Learned estimates of DFT results (not simulated directly).

Crystal  Space group  Theory  Remark  Result
BePo$_{2}$Rb$_{2}$  Ibam  ML-r2SCAN+rVV10  -  m$_{e}$* 0.22 m_e
ClO$_{12}$P$_{3}$Pb$_{5}$  P6$_{3}$/m  ML-r²SCAN  -  estimated band gap 4.0 eV
SrHfO3/Sr0.5Pb0.5HfO3 on CaZrO3(001)  -  an ML model of a dielectric-dependent hybrid + spin-orbit coupling  this method failed a lab check  valence-band offset (first layer minus the second layer) -1.2 eV
As$_{51}$Ga$_{8}$Se$_{41}$ glass  -  ML-r2SCAN+rVV10  a learned potential made the glass  mass density 4.6 g cm⁻³
As$_{4}$OTe$_{3}$  Cmmm  ML-r²SCAN  -  rigidity modulus 16 GPa
O$_{4}$Rb$_{3}$Sb(21$\bar{3}$0)  P6$_{3}$mc  ML-r²SCAN  -  ionization potential 3.9 eV
monolayer SnSe2 on Rh(111)  -  ML-r2SCAN+rVV10  -  energy per unit area to separate the interface into unrelaxed slabs 3.3 J m⁻²
Fm-3m Ag(111) on P63/mmc SrCuAs(10-10)  -  ML-r2SCAN+rVV10 with HSE06 band edges  this method failed a lab check  Φ$_{Bn}$ 0.7 eV
Hf$_{3}$NSb  P$\bar{6}$m2  ML-r²SCAN  -  estimated band gap 0.0 eV
TbZn$_{3}$(1 1 0)  Pnma  ML-r²SCAN  -  surface formation energy 1.3 J m⁻²
two-layer LiNH$_{3}$I slab  -  ML-r2SCAN+rVV10  this method failed a lab check  separation work 0.27 J m⁻²
rhombohedral BaTiO$_{3}$(11$\bar{2}$0)/GaS(0001)  -  ML-r2SCAN+rVV10  this method failed a lab check  interface separation energy 0.3 J m⁻²